Predictions of a model fitted to DFT (not first-principles results):

ML-r2SCAN+rVV10 with HSE06 band edges run on SiO2(0001) (quartz structure)–Ag(111) interface finished: Schottky barrier to the conduction band = 2.2 eV
ML-r2SCAN+rVV10 with HSE06 band edges run on LiNbO3(11−20) (lithium niobate type)–Cr(110) interface finished: Schottky barrier to the conduction band = 0.7 eV
ML-r2SCAN+rVV10 with HSE06 band edges run on Mg-ended KMgF3(001) (cubic perovskite type)–Be(0001) interface finished: Schottky barrier to the conduction band = 5.6 eV
ML-r2SCAN+rVV10 with HSE06 band edges run on ZrO2(001) (tetragonal zirconia structure)–W(110) interface finished: Schottky barrier to the conduction band = 1.4 eV
ML-r2SCAN+rVV10 with HSE06 band edges run on Si3N4(10−10) (α-silicon nitride structure)–RuAl(110) interface finished: Schottky barrier to the conduction band = 3.9 eV
ML-r2SCAN+rVV10 with HSE06 band edges run on SiC(11−20) (4H structure)–TiAl(101) interface finished: Schottky barrier to the conduction band = 1.3 eV
ML-r2SCAN+rVV10 with HSE06 band edges run on CuPd(110) on SnO2(101) (rutile structure) finished: Schottky barrier to the conduction band = 0.2 eV
ML-r2SCAN+rVV10 with HSE06 band edges run on Au(111) on NaCl(110) (rock salt structure) finished: Schottky barrier to the conduction band = 3.6 eV